At the ML-r²SCAN+rVV10 level, a Fm$\bar{3}$m TaN(100)/P3$_{1}$21 GeO$_{2}$(10$\bar{1}$1) junction (remark: this method failed a lab check) shows a work of separation of 2.4 J/m².

At the ML model of the study of adsorption in HSE06+D4 (starting from r²SCAN's structures) level, the (210) NdRh2Ni surface (Pmma, No. 51) shows an adsorption energy of CO by HSE06+D4 of -2.8 eV.

At the ML-r²SCAN with HSE06 band edges level, Mg-site vanadium in Mg$_{3}$CaSe$_{4}$ (P$\bar{4}$3m) (growth conditions giving the lowest defect formation energy) (remark: further charges may be stable) shows a formation energy with Fermi level in mid gap of 1.0 eV.

According to ML-HSE, the (10$\bar{1}$1) face of Mg$_{3}$Al$_{3}$GeBBrN$_{7}$ (P3) (from the bulk band edges) has an ionization potential of 6.2 eV.

According to ML-GW (G₀W₀@r²SCAN), BiScS$_{3}$ (Cmme) has a predicted band gap of 2.0 eV.

According to ML-r²SCAN+rVV10, a bilayer of InGeS$_{3}$ (remark: this method failed a lab check) has a work of separation of 0.25 J/m².

According to ML-r²SCAN+rVV10, zirconium-tungsten-sulfur glass (55 at.% Zr, 15 at.% W and 30 at.% S) (remark: a learned potential made the glass) has a density of 7.6 g/cm³.

According to ML-r²SCAN+rVV10, monolayer Bi2Se3 on Ag(111) has a unrelaxed work of separation of 0.8 J/m².

According to ML-r²SCAN+rVV10, Ca$_{3}$B$_{2}$As$_{2}$S$_{11}$ (Cmmm) (300 K) has an isotopically pure lattice thermal conductivity of 0.9 W/(m K).

According to ML-r²SCAN, the (110) face of Cu$_{4}$ZrSe$_{4}$ (I$\bar{4}$2m) has a surface energy of 0.4 J/m2.

According to ML-r²SCAN+rVV10 with HSE06 band edges, Se-site S (S$_{\mathrm{Se}}$) in InSe (C2/m) (growth conditions giving the lowest defect formation energy) (remark: further charges may be stable) has a formation energy with Fermi level in mid gap of 0.1 eV.

According to ML-r²SCAN with HSE06's shift, Al-Hf-W-O glass (cation ratio Al:Hf:W = 66:18:16) (remark: a learned potential made the glass; this method failed a lab check) has a predicted Tauc gap of 4.3 eV.

At the ML-r²SCAN level, HgBeSi$_{2}$N$_{4}$ (I$\bar{4}$) shows an electron effective mass of 0.3 m_e.

According to ML-r²SCAN, the (01$\bar{1}$3) face of Rb$_{2}$LaGdO$_{4}$ (P$\bar{3}$m1) has an ionization potential of 3.2 eV.

At the ML-HSE level, LiTlGeF$_{6}$ (P312) shows a predicted band gap of 6.2 eV.

At the ML-r²SCAN+rVV10 level, amorphous Ta63H37 at 1.704 g/cm³ (remark: a learned potential made the glass) shows a formation energy of 0.0 eV/atom.